formula  symmetry  theory  predicted electronic band gap [eV]
Mn3Zn2C2O10  Pnnm  ML-r2SCAN+U  0.61